monoclinic TiTb₃CN₃ in No. 6 was studied in ML-HSE06 hybrid DFT (remark: 4f levels left out), where its predicted band-gap energy equals 0.51 eV. Within ML-HSE06 hybrid DFT, trigonal SnLi₂F₆ in No. 163 is found to have a predicted band-gap energy of 7.87 eV. triclinic C₂H₁₀F₂Nd₂O₁₆S₄ in No. 2 was studied in ML-HSE06 hybrid DFT (remark: 4f levels left out), where its predicted band-gap energy equals 7.52 eV. Within ML-HSE06 hybrid DFT, cubic Nb₃SrRa₄O₁₂ in No. 229 is found to have a predicted band-gap energy of 0.00 eV. triclinic AlNbHfCs₄O₈ in No. 2 was studied in ML-DD-RSH-CAM, where its predicted band-gap energy equals 7.34 eV. orthorhombic AlPdS in No. 29 was studied in ML-HSE06 hybrid DFT, where its predicted band-gap energy equals 0.00 eV. rhombohedral Zn₂Ba₂Ge₂Te in No. 166 was studied in ML-GW (G₀W₀@HSE06), where its predicted band-gap energy equals 0.27 eV. Within ML-HSE06 hybrid DFT, AgClO4·H2O in Pbca is found to have a predicted band-gap energy of 4.95 eV.